These notes report only estimates from a machine-learned model of what the named methods would give, not calculations or measurements. Some random noise has been added.

In this work, the segregation energy (dopant energy at the best interface site minus that inside the semiconductor) for Al at a site normally held by Si at the interface of SiGe(100) with an overlayer of In (body-centred tetragonal) (remark: an idealized interface) at the ML-estimated DFT (r2SCAN) level is about -0.4 eV.
Note on interstitial O complexed with a vacant O site (O(i)–Va(O)) in ZnGaInO4 (P2/m, monoclinic, ordered alloy): E_bind (energy cost of separating the pair) for neutral pair from neutral constituents with ML-estimated hybrid DFT (HSE06) is about 5.2 eV.
The ML-estimated DFT (r2SCAN) result for the relaxed work of separation of RuAl(110) on orthorhombic perovskite-type YAlO3(100) with 6.6e14 N atoms per square centimetre between them (remark: not checked against measurements) is 0.9 J m-2.
[ML-estimated hybrid DFT (HSE06)] The association energy (energy released on pairing) for neutral defects for a defect pair of a gallium vacancy and cobalt at an interstitial site in gallium(III) nitride is about 7.87 eV.
For Se on Si's site next to interstitial Mn in diamond cubic Si (Fd-3m), ML-estimated hybrid DFT (HSE06) gives the E_bind (neutral defects, positive = bound) as 0.5 eV.
We consider In(101) deposited over 5.1 F atoms per square nanometre on Al2O3(0001) (corundum type) (remark: this method failed a lab check: a work of adhesion's change between two substrates), for which the ML-estimated r2SCAN+rVV10 relaxed separation work (lower of the values for leaving the impurity on the film or on the substrate) is 1.29 J m-2.
For the complex formed by Au substituting for Ge and an interstitial Cr atom in zincblende SiGe (ordered alloy structure), ML-estimated hybrid DFT (HSE06) gives the pair binding energy for neutral pair from neutral constituents (energy cost of separating the pair) as 1.83 eV.
ML-estimated hybrid DFT (HSE06) | a defect pair of a substitutional tellurium impurity and interstitial copper in Ge | binding energy for neutral defects (positive if bound) | about 0.3 eV
System: the Ni(001)/ZrO2(101) (tetragonal zirconia type) boundary decorated with Cl impurities at 8.8e14 cm⁻² (remark: not checked against measurements); functional: ML-estimated DFT (r2SCAN); relaxed work of separation (impurity left on the energetically preferred surface): 0.0 J m-2.
Note on P at a site normally held by Ge at the interface between Mo3Ge and Ge(111) (remark: an idealized interface): interface segregation energy with ML-estimated DFT (r2SCAN) is -1.88 eV.
